Surrogate-model predictions for real and hypothetical materials (not calculations).

When Pt(111) on PtSi(111) (MnP structure) is calculated with ML-r2SCAN+rVV10 (remark: this method failed a lab check), the work of separation is 3.59 J m-2.
When the copper(001)/calcium carbonate (10−14) interface is calculated with ML-r2SCAN+rVV10 (remark: this method failed a lab check), the work of separation is 0.63 J m-2.
We ran ML-r2SCAN+rVV10 on V(110) on BaF2(111) (fluorite structure) (remark: this method failed a lab check) and found that its work of separation is 0.77 J m-2.
We ran ML-r2SCAN+rVV10 on the Pt<sub>3</sub>Sn(111)/yttrium hexaboride (111) interface (remark: this method failed a lab check) and found that its work of separation is 2.40 J m-2.
When the lead(001)/calcium titanate (001) interface is calculated with ML-r2SCAN+rVV10 (remark: this method failed a lab check), the work of separation is 0.45 J m-2.
We ran ML-r2SCAN+rVV10 on the cobalt aluminide (110)/SrVO<sub>3</sub>(110) interface (remark: this method failed a lab check) and found that its work of separation is 1.50 J m-2.
When the iridium(001)/tantalum carbide (001) interface is calculated with ML-r2SCAN+rVV10 (remark: this method failed a lab check), the work of separation is 4.20 J m-2.
We ran ML-r2SCAN+rVV10 on the molybdenum(110)/tungsten disilicide (001) interface (remark: this method failed a lab check) and found that its work of separation is 4.73 J m-2.
We ran ML-r2SCAN+rVV10 on the tantalum(110)/divanadium carbide (110) interface (remark: this method failed a lab check) and found that its work of separation is 4.74 J m-2.
We ran ML-r2SCAN+rVV10 on the ruthenium aluminide (110)/Zr-terminated strontium zirconate (101) interface (remark: this method failed a lab check) and found that its work of separation is 1.59 J m-2.
We ran ML-r2SCAN+rVV10 on the AgMg(110)/Ta-terminated tungsten carbide-structured tantalum nitride (10−12) interface (remark: this method failed a lab check) and found that its work of separation is 2.69 J m-2.
We ran ML-r2SCAN+rVV10 on the tungsten(110)/dinickel boride (101) interface (remark: this method failed a lab check) and found that its work of separation is 5.22 J m-2.
When Mg(0001) on Sr-ended SrZrO3(010) (orthorhombic perovskite structure) is calculated with ML-r2SCAN+rVV10 (remark: this method failed a lab check), the work of separation is 0.72 J m-2.
We ran ML-r2SCAN+rVV10 on the antimony(0001)/Mo-terminated trimolybdenum silicide (110) interface (remark: this method failed a lab check) and found that its work of separation is 2.46 J m-2.
When the molybdenum(110)/tungsten carbide-structured tantalum nitride (10−10) interface is calculated with ML-r2SCAN+rVV10 (remark: this method failed a lab check), the work of separation is 3.65 J m-2.
When Ag(001) on TiN(110) (rock salt structure) is calculated with ML-r2SCAN+rVV10 (remark: this method failed a lab check), the work of separation is 1.98 J m-2.